1. Ca2N–SnO monolayer interface: ML-r2SCAN+rVV10 unrelaxed work of separation 1.3 J/m²
2. rubidium telluride (Rb2Te) in #122, (110) facet: ML-r2SCAN+rVV10 ionization energy 3.5 eV
3. PdSb2 on SiGe(001): ML-DFT (r2SCAN) interface energy 0.8 J/m²
4. Li2NiInF7 in #74: ML-hybrid DFT (HSE06) electronic permittivity 2.1
5. Y4Si3 in I-43d, (100) surface: ML-DFT (r2SCAN) surface energy 1.3 J/m2
6. MgPdWO6 in #149, at 300 kelvin: ML-DFT (r2SCAN) isotopically pure lattice thermal conductivity 9 W/(m K)
7. Mg5Ge3 in P63/mcm: ML-DFT (r2SCAN) mean linear thermal expansion at 300 K 18 ppm/K
8. amorphous (GeO2)0.459(TiO2)0.365(Al2O3)0.176: ML-DFT (r2SCAN) (remark: a learned potential made the glass) estimated gap with tail states 3.2 eV
9. AuRuF2Cl8 in #12: ML-r2SCAN+rVV10 mean electron effective mass 5 m_e
10. Sr7ZnIn6Bi4 in #25: ML-r2SCAN+rVV10 plasma frequency 2.2 eV
11. Sr2HfMo4O16 in #4: ML-DFT (r2SCAN) electronic permittivity 3.5
12. Mn2Zn3Ni5Sb10O25 in #2, neutral O vacancy, under oxygen-rich conditions: ML-r2SCAN+U formation energy 3.3 eV
13. monolayer Bi2Se3 on Au(100): ML-r2SCAN+rVV10 unrelaxed work of separation 0.8 J/m²
14. amorphous As16Sb24Te60: ML-hybrid DFT (HSE06) (remark: a learned potential made the glass) estimated gap without tail states 1.2 eV
15. interface of GaP0.3125Sb0.6875 with AlAs0.5Sb0.5, pseudomorphic on In0.5Al0.5As(001): ML-HSE06 with spin–orbit coupling (remark: this method failed a lab check) electron barrier from the first layer into the second 0.1 eV
16. FTaSb2 in #63: ML-DFT (r2SCAN) estimated band gap 0.0 eV
17. CuPd(110) on Ta2C(01−12) (anti-CdI2 structure): ML-r2SCAN+rVV10 (remark: this method failed a lab check) work of separation 3.9 J/m²
18. interface of InAs with InAs0.5Sb0.5, pseudomorphic on In0.75Ga0.25As(001): ML-HSE06 with spin–orbit coupling (remark: this method failed a lab check) hole barrier from the first layer into the second -0.6 eV
19. BaCuScS3 in #63, K substituting for Ba: ML-r2SCAN with HSE06 band edges (remark: further charges may be stable) transition level above valence band (0/-1) 0.0 eV
20. Sn(100)–GaS monolayer interface: ML-r2SCAN+rVV10 unrelaxed work of separation 0.3 J/m²
21. Pd8Rh2Ge in P-1: ML-DFT (r2SCAN) estimated band gap 0.0 eV
22. GaYN2 in #14: ML-DFT (r2SCAN) static dielectric constant 19
23. Sc2VWO6 in #146: ML-r2SCAN+U hole mass 12 m_e
24. amorphous Mg72Ir18Ta10 (at.%): ML-DFT (r2SCAN) (remark: a learned potential made the glass) formation energy -0.1 eV/atom